Neural-network predictions for possibly hypothetical materials.

When HfNi4Al (F-43m) is calculated with ML-r2SCAN meta-GGA, the modulus of rigidity (G) is 78 GPa.

When KGe3P3 (Pbam) is calculated with ML-r2SCAN+rVV10, the modulus of rigidity (G) is 18.5 GPa.

When YZrGe (P4/nmm) is calculated with ML-r2SCAN meta-GGA, the modulus of rigidity (G) is 50 GPa.

When C3H8ClNO2 (P2_1/c) is calculated with ML-r2SCAN meta-GGA, the modulus of rigidity (G) is 6.7 GPa.

When TaNCl (R-3m) is calculated with ML-r2SCAN+rVV10, the modulus of rigidity (G) is 35.1 GPa.

When Sr2Sc3As2O2 (P-4m2) is calculated with ML-r2SCAN meta-GGA, the modulus of rigidity (G) is 40.4 GPa.

When K4Au6S5 (Pmna) is calculated with ML-r2SCAN+rVV10, the modulus of rigidity (G) is 8.4 GPa.

We ran ML-r2SCAN meta-GGA on CoIrPt6 (I4/mmm) and found that its modulus of rigidity (G) is 100 GPa.

When Au3SbS3 (P213) is calculated with ML-r2SCAN+rVV10, the modulus of rigidity (G) is 9.4 GPa.

We ran ML-r2SCAN meta-GGA on MoBi7Si8O32 (C2/c) and found that its modulus of rigidity (G) is 55 GPa.

We ran ML-r2SCAN meta-GGA on DyNi3Al9 (R32) and found that its modulus of rigidity (G) is 91 GPa.

We ran ML-r2SCAN meta-GGA on TbAuGe (I4_1md) and found that its modulus of rigidity (G) is 41.8 GPa.

We ran ML-r2SCAN meta-GGA on Mg3Pd4Al7 (C2/m) and found that its modulus of rigidity (G) is 37.0 GPa.

When TlUBr6 (R-3) is calculated with ML-r2SCAN+rVV10, the modulus of rigidity (G) is 6.9 GPa.

We ran ML-r2SCAN meta-GGA on NaAmP2S6 (P-1) and found that its modulus of rigidity (G) is 13.5 GPa.

When TmHfPt (P4mm) is calculated with ML-r2SCAN meta-GGA, the modulus of rigidity (G) is 45.2 GPa.